Predictions of a model fitted to DFT for known or invented materials (not first-principles results).

When Ti3Cu23Pd3Rh5 (P-6) is calculated with ML-r²SCAN, the shear modulus is 63 GPa.
When an Y5Ge3 contact on GaSb(001) is calculated with ML-r²SCAN, the interface energy is -0.48 J/m².